Estimates, from a fitted model

# ML-estimated band gap E_g [electron volts]; ML-estimated melting point [K]; ML-estimated room-temperature thermal conductivity [W/(cm K)]; ML-estimated Young's modulus [gigapascals]; ML-estimated incompressibility [GPa]
Cs5.7K3Na0.3AlSb4 = 0.98 874 0.0038 16.6 15.1
MgInAuS4 = 1.86 1095 0.015 53 54
Ba1.764H2.529I0.3Cl0.7 = 3.16 1098 0.017 45.3 28.8
Ge0.84PPb0.16 = 0.79 964 0.031 77 49.0
Na2VAgSe4 (Fddd) = 1.30 856 0.0072 20.3 22.7
Dy2LiS4Tl = 2.35 1579 0.012 73 51
Pd2Mo3O8 = 0.96 1502 0.09 162 171
KCd0.98Tb0.02Cl3 (Pm-3m) = 5.10 786 0.011 32.3 28.1
BiGd0.9Ni0.1O3 = 3.10 1622 0.014 109 90
ZrCaTeBi2O9 = 3.20 1593 0.013 144 103
BaSm0.03Bi0.97BS4 = 2.23 1110 0.0075 37.6 25.2
K1.84Rb0.16ZnF4 = 7.52 1010 0.021 54 45.6
KTaSnS5 = 1.66 1112 0.011 38.2 25.6
Tl2GeIn0.3As1.7S6 = 2.01 762 0.0057 29.9 21.3
Cs2ZrBr2Cl4 = 4.05 990 0.0056 19.0 12.8
Rb4Si3Bi6O17 = 3.28 1176 0.012 80 54
CsIn7S11 = 2.15 1282 0.014 55 50
Ti2NiO5 = 2.35 1894 0.039 218 179
Cs4GeSi4S12 = 3.35 920 0.008 19.9 14.7
Pb0.95Sn0.05Te = 0.25 1167 0.018 61 41.2
Sr2SiGeO6 = 5.03 1710 0.033 187 134
BaBr2·H2Se = 4.40 616 0.008 21.6 18.8
Cs5InTe4O16 = 3.50 1233 0.013 58 44.4
Ag2NiSnS4 = 1.24 984 0.0072 47.0 52